Machine-learning estimates for materials that may not exist (not first-principles results).

[ML-r²SCAN] barium calcium nickel oxide (BaCaNiO3) in C2/m, no. 12, at 300 K: median relaxation time of heat-carrying phonons = 8.4 ps
[ML-r²SCAN] silver magnesium oxide (AgMgO) in I4/mmm, no. 139: Young's modulus = 115 GPa
[ML-r2SCAN+U+rVV10] lead indium neptunium bromide (PbInNpBr6) in P-31c, no. 163: DOS effective mass m*_DOS (holes) = 3.24 m0
[ML-r2SCAN+rVV10] PAsF10 in P4/n, no. 85: cell volume per atom = 12.4 A^3/atom
[ML-optB86b-vdW] strontium silver germanide (Sr2Ag2Ge) in C2/c, no. 15: ρ_calc = 6.06 g/cc
[ML-r²SCAN] Mg-Ta-In-Bi compound Mg2Ta3In3Bi7 in P4/nmm, no. 129: E_coh = 3.30 eV/atom
[ML-r2SCAN+rVV10] cesium lutetium telluride (CsLu9Te12) in Cm, no. 8: DOS(EF) = 0.287 per eV per atom
[ML-r2SCAN+rVV10 shifted to the HSE06 gap] CuLa6Sb7S8Cl24 in P-1, no. 2: absorption coefficient at 589 nm from direct transitions = 0.0 per μm
[ML-r²SCAN] Sc6In6GaSi7Ni3 in Pmm2, no. 25: second-order elastic constant C44 = 50.3 GPa
[ML-r²SCAN] Be-In-Ga-Fe compound Be2InGaFe12 in Pmma, no. 51: universal anisotropy index A^U = 1.95
[ML-r²SCAN] Ti-Hf-Rh compound TiHfRh in C2/m, no. 12: minimum Drude plasma frequency over polarization directions = 3.21 eV
[ML-r²SCAN] barium niobium fluoride (BaNbF7) in P21/m, no. 11: DOS effective mass md* of the conduction band = 19.4 m0
[ML-HSE] Y4GeO4 in Pa-3, no. 205: ρ_calc = 5.15 g/cc
[ML-r2SCAN shifted to the HSE06 gap] K2Na2U3TaN8 in R-3m: optical birefringence at 589 nm = 0.60
[ML-r2SCAN+U] barium uranate(IV) in Imma, no. 74: energy separation to the next conduction band of the same spin = 0.04 eV
[ML-r²SCAN] titanium zinc carbide (Ti6Zn2C) in Pm, no. 6: cell volume per atom = 15.3 A^3/atom